We take the ML-estimated melting point of MgIn2 to be 601 K.
I6PtSn has an ML-estimated ionization potential I_p that is 5.93 eV.
The ML-estimated incompressibility of CrSeBr is usually quoted as 19.4 gigapascals.
The ML-estimated fundamental gap of BaRbCO3F has a value of 5.9 eV.